Neural-network predictions for materials that may not exist (not first-principles results).

ML-r2SCAN on a learned potential's paths gives migration of the Li interstitial in Li8VNb7O24 [R3, #146] (ion charge: 1, path: the easiest) a migration energy of 0.76 eV. ML-r2SCAN+rVV10 on a learned potential's paths gives vacancy-mediated Sb self-diffusion in VAu5BeSb3 [P4/m, #83] (path: the easiest) a migration energy of 0.85 eV.